Estimates, from a fitted model

For each compound: ML-estimated refraction index; ML-estimated polycrystalline shear modulus [GPa]; ML-estimated compression modulus [gigapascals]; ML-estimated band gap [eV]; ML-estimated Debye temperature [K]
Li0.9Na0.1AlSi2O6 [No. 15]: 1.66, 84, 142, 8.40, 783
In0.73Ga0.27As: 3.52, 32.1, 62, 0.56, 260
Zn0.9Fe0.1Al2O4: 1.77, 103, 211, 4.81, 742
ISi2: 2.87, 16.0, 25.7, 1.45, 227
CsBrCl2: 1.68, 4.35, 9.0, 3.03, 114
Ca2InO6Os0.95Ru0.05: 2.28, 67, 160, 1.57, 451
Na7NbAs4: 2.86, 14.4, 26.5, 1.27, 250
BiSBr0.11Cl0.89: 2.85, 15.0, 30.7, 1.89, 164
RbCr3BrCl9: 1.91, 10.8, 17.4, 2.22, 209
MgH4SO6: 1.51, 23.7, 39.7, 7.79, 484
K5Si2F13: 1.34, 12.1, 27.0, 9.54, 284
Li2PbGaO2F3: 1.77, 35.4, 70, 4.58, 337
PbS2: 3.40, 24.9, 56, 1.08, 206
TlGaTe2O8: 1.99, 43.0, 83, 3.10, 320
H2Mg2(SO4)3: 1.54, 29.8, 41.7, 8.06, 469
BaLi6CuPt3S11: 2.73, 23.1, 52, 1.21, 276
ZnAl2F6: 1.46, 44.6, 75, 8.21, 487
HfPr2O5: 2.04, 61, 135, 4.55, 379
Ca3Cd2Ni3C6O20: 1.79, 46.4, 109, 4.28, 484
Ge0.05Ba0.95S: 2.21, 25.4, 47.4, 3.39, 239
Mg(NH3)2Cl2: 1.59, 13.9, 23.1, 6.57, 376